## LiSmSn2 [Cmcm], (001) surface
an ML model of the study of adsorption in HSE06 (starting from r2SCAN+rVV10's structures) results
energy of adsorption of CO from the Heyd–Scuseria–Ernzerhof (HSE06) functional: -0.73 eV

## Rh2TlZr2 [P42/mmc]
ML-r²SCAN results
ΔH_f: -0.65 eV atom⁻¹

## Nb15VTc2C12 [P-1], (20-1) surface plane
an ML model of the study of adsorption in HSE06 (starting from r2SCAN+rVV10's structures) results
E_ads(O) from HSE06: -1.57 eV

## amorphous SiO2/HfO2 with an oxide layer of 75% Be and 25% Y
ML-r²SCAN results
remark: a learned potential made the glass; this method failed a lab check; the HfO2 is largely crystalline
threshold voltage shift ΔV_th: -0.070 V

## BTeTiSiOx glass (B:Te:Ti:Si = 41:37:12:10)
ML-r2SCAN+rVV10 results
remark: a learned potential made the glass
Young's modulus E: 48.8 GPa

## Ca0.5Sr0.5SnO3/PbTi0.5Sn0.5O3 heterojunction on SrTiO3(001)
an ML model of a dielectric-dependent hybrid+SOC results
remark: this method failed a lab check
conduction band offset of PbSn0.5Ti0.5O3 with respect to Sr0.5Ca0.5SnO3: -0.23 eV

## HgTe/In0.25Ga0.75As0.4375Sb0.5625 heterojunction on InP(001)
ML-HSE06+SOC results
remark: this method failed a lab check
valence band offset of HgTe with respect to In0.25Ga0.75As0.4375Sb0.5625: 0.23 eV

## MnPdHg [Cc], (010) surface plane
ML-r²SCAN results
E_vac − E_F: 4.39 eV

## Er3Ir4Bi4 [Immm], neutral Er vacancy, in the erbium-rich limit
ML-r²SCAN results
formation energy E_f: 3.49 eV

## Fm-3m K2Se(110) with a Fm-3m Rh(100) overlayer, coincidence cell 2
ML-r2SCAN+rVV10 results
remark: this method failed a lab check
interfacial work of separation: 1.27 J/m2

## film of Pb(001) on orthorhombic perovskite-structured LaGaO3(010)
ML-r2SCAN+rVV10 with HSE06 band edges results
Φ_Bn: 2.51 eV

## Ta4Mn4GaOsRh [I4/mmm], (321) surface plane
ML-r²SCAN results
surface energy γ: 2.96 J/m2